# Output of a DFT surrogate for possibly hypothetical materials

With ML-DFT-r2SCAN, we obtain for Y<sub>16</sub>VW<sub>7</sub>O<sub>48</sub> [#1] a shear modulus of 65 GPa.
With ML-DFT-r2SCAN, we obtain for La3Zr4Sc2In3N3 [P3m1] a shear modulus of 57 GPa.
With ML-DFT-r2SCAN, we obtain for Mg<sub>2</sub>CdAs<sub>2</sub> [#156] a shear modulus of 25.1 GPa.
With ML-r2SCAN+rVV10, we obtain for Cs<sub>5</sub>DyO<sub>4</sub> [#59] a shear modulus of 8.0 GPa.